Machine-learning estimates, not calculations

m-hafnium(IV) oxide, tellurium replacing oxygen neighboring nitrogen replacing oxygen / ML-predicted hybrid DFT (HSE06) / binding energy of the complex for N$_{\mathrm{O}}^{-}$ + Te$_{\mathrm{O}}^{0}$ → (N$_{\mathrm{O}}$-Te$_{\mathrm{O}}$)$^{-}$ (positive means attraction): 0.28 eV